{"formula": "BaCaNi2", "sg": "Fmm2", "xc": "ML-r2SCAN meta-GGA", "intraband plasma frequency [eV]": 2.17}